Machine-learning estimates, not calculations

ML-r²SCAN+rVV10 run on I4/mmm Sr3Ti2O7(001) on P4/mmm Ca3BN3(110) finished: ideal work of separation (W_sep) = 0.69 J/m²
ML-r²SCAN+rVV10 run on NdZn(110) (Pm-3m)/Pt2B(0001) (P63/mmc) interface finished: ideal work of separation (W_sep) = 3.62 J/m²
ML-r²SCAN+rVV10 run on La2O2Te(101) (I4/mmm)/PrOCl(001) (P4/nmm) interface finished: ideal work of separation (W_sep) = 0.33 J/m²
ML-r²SCAN+rVV10 run on SrRuO3(100) (Pnma)/TiAl(001) (P4/mmm) interface finished: ideal work of separation (W_sep) = 4.29 J/m²
ML-r²SCAN+rVV10 run on Ta-ended tungsten carbide-structured TaN(10−12) with a Sb(0001) overlayer (remark: this method has passed no lab check, and failed one on pairs that react) finished: separation work = 2.43 J/m²
ML-r²SCAN+rVV10 run on P63/mmc AgAlO2(11-20) on I-42d AgAlS2(110) finished: ideal work of separation (W_sep) = 1.02 J/m²
ML-r²SCAN+rVV10 run on P63/mmc Hf2S(10-10) on I41/amd MoB(001) finished: ideal work of separation (W_sep) = 3.15 J/m²
ML-r²SCAN+rVV10 run on BaNb2O6(010) (C2221)/Cu2SiSe3(010) (Cc) interface finished: ideal work of separation (W_sep) = 1.15 J/m²